Calculated results with some random noise added

At the approximate r2SCAN level, S substituting Si and migrating via a Si vacancy in the +1 charge state in SiC (4H, unpaired electrons: 1) shows a rate-limiting migration barrier (within the (0 0 1) plane) of 5.93 eV.
According to approximate HSE06, diffusing S interstitials, q = +2 in monoclinic HfO2 has a migration barrier (within the (1 0 0) plane) of 2.35 eV.
At the approximate HSE06 level, Ga at a Hf site next to a N_O substitution in HfZrO4 (Pc) (an ordered alloy) (remark: Ga_Hf–N_O(-4) can rearrange into a lower defect; some electrons of Ga_Hf–N_O(-4) may be the host's own; the host may rearrange around Ga_Hf–N_O(-4); some electrons of Ga_Hf(-3) may be the host's own; the host may rearrange around Ga_Hf(-3)) shows a binding energy associated with Ga_Hf(-3) + N_O(-1) → Ga_Hf–N_O(-4) of -0.43 eV.
According to approximate HSE06, a vacant silicon site beside a carbon atom occupying a silicon site in diamond cubic Si (Fd-3m) (remark: the host may rearrange around v_Si(-2)) has a pair binding energy at total charge -2 of 0.11 eV.
According to approximate HSE06, the S_N-N_i complex in alpha-GaN (remark: the host may rearrange around S_N–N_i(+2)) has a E_C − ε(+2/+1) of 2.33 eV.
At the approximate HSE06 level, Ni migration by the interstitial mechanism in ZnO (P63mc) (wurtzite, charge +2, unpaired electrons: 2) shows a hopping barrier for long-range diffusion (within the (0 0 1) plane) of 0.92 eV.
According to approximate HSE06, Mg on Ga's site next to Si on Ga's site in zinc-blende GaP has a binding energy (positive if they attract) (between neutral defects) of 2.19 eV.
According to approximate HSE06, one Mg atom in place of a host Zr atom in the first coordination shell of La on the Zr sublattice in monoclinic ZrO2 (remark: the host may rearrange around La_Zr–Mg_Zr(+1); a lower state of La_Zr–Mg_Zr(+1) may be missing; the host may rearrange around Mg_Zr(+1)) has a binding energy for La_Zr(0) + Mg_Zr(+1) → La_Zr–Mg_Zr(+1) of 0.69 eV.